Machine-learning estimates, not calculations

compound, theory, remark, ideal work of separation (W_sep) [J/m2]
film of B13C2(0001) (R-3m) on Hf2N2S(0001) (P-3m1), surrogate r²SCAN+rVV10, this method failed a lab check: work of separation, 2.67